The following values are all machine-learning estimates of the named functional's results, rather than calculations or measurements. Some random noise has been added.

For the best-site segregation energy (interface minus semiconductor interior) for the indium-on-Si substitution in the interfacial region of IrGe/Si(111) (remark: an idealized interface), the surrogate r2SCAN value is about -0.32 eV.
We consider the Ti_i defect at an interface site in the Er₃Si₅/Si(110) stack (remark: an idealized interface), for which the surrogate r2SCAN segregation energy (dopant energy at the best interface site minus that inside the semiconductor) is about -2.0 eV.
When Sr on Sn's site next to interstitial B in alpha-SnO (P4/nmm) is treated with surrogate HSE06, the binding energy of the complex for neutral pair from neutral constituents (positive if bound) is 0.9 eV.
According to surrogate HSE06, the binding energy (energy cost of separating the pair) for neutral pair from neutral constituents for a pair made of Al at a substitutional site and a Ta interstitial defect in Si-I equals about 1.6 eV.
If you need the segregation energy (minimum dopant energy over interface sites minus its energy within the semiconductor) for an extra aluminum atom between lattice sites located at the Ge(110)/Mo₃Ge boundary (remark: an idealized interface), surrogate r2SCAN gives -3.2 eV.
When the Hf$_\text{i}$–V$_\text{Zn}$ pair in monoclinic indium gallium zinc oxide (P2/m, ordered mixed crystal) is treated with surrogate HSE06, the binding energy (positive if they attract) (between neutral defects) is 9.08 eV.
The binding energy (positive if they attract) (between neutral defects) that surrogate HSE06 assigns to Ag on Ge's site next to Se on Si's site in zinc-blende SiGe (F-43m, an ordered alloy) is 2.02 eV.
According to surrogate HSE06, the binding energy (positive means attraction) for neutral defects for a nearest-neighbor Zr_i–Fe_Ge pair in zinc-blende SiGe (modeled as an ordered alloy) equals 2.44 eV.
Next is the (Ga_Ge + Sb_Ge) complex in α-Ge, where surrogate HSE06 puts the pair binding energy (> 0 is attractive) for neutral pair from neutral constituents at 1.5 eV.
When tantalum at an interstitial site held at a dopant-vacancy complex of composition Sb3V in diamond cubic Si (Fd-3m) is treated with surrogate HSE06, the trapping energy (energy released when the neutral cluster binds one more neutral interstitial) is 2.03 eV.
We consider the complex formed by an interstitial Co atom and an interstitial Ta atom in hafnium orthosilicate (I4<sub>1</sub>/amd, No. 141), for which the surrogate HSE06 binding energy (positive if they attract) (between neutral defects) is 1.6 eV.
Note on Sb(0001) bonded to ZrO2-terminated BaZrO₃(001) with 0.88 ML of boron in between (remark: this method failed a lab check: a work of adhesion's change between two substrates): relaxed work of separation with surrogate r²SCAN+rVV10 is about 0.5 J/m2.
Modelling Cr on Mo's site next to interstitial Ni in 2H-MoS2 (P63/mmc) with surrogate HSE06, one finds that the binding energy (positive if they attract) (between neutral defects) is about 1.4 eV.
Turning to Au on Ti's site next to S on O's site in anatase TiO2 (I41/amd), the surrogate HSE06 binding energy of the complex (neutral pair from neutral constituents, positive if bound) amounts to about 1.8 eV.
Next is the calcium–molybdenum complex (Ca_Ga–Moᵢ) in CuAu-type InGaAs₂ (ordered alloy structure), where surrogate HSE06 puts the binding energy (energy cost of separating the pair) for neutral defects at 0.9 eV.
System: the sodium interstitial at the interface that Si(100) forms with La (remark: an idealized interface); functional: surrogate r2SCAN; best-site segregation energy: -0.6 eV.
The surrogate HSE06 result for the binding energy (positive if they attract) (between neutral defects) of interstitial F next to interstitial S in diamond cubic Si (Fd-3m) is 1.5 eV.
If you need the defect-defect binding energy for bismuth on the Se sublattice as a nearest neighbour of an extra copper atom on the monolayer in MoSe₂ monolayer (remark: all defects neutral), surrogate HSE06 gives 1.2 eV.
